Surrogate-model predictions

Pm-3m HfRu(100) on I-42d ZnGeAs2(110); ML-predicted r2SCAN+rVV10 (remark: this method failed a lab check: work of separation); ideal work of separation (W_sep): 3.08 J m⁻²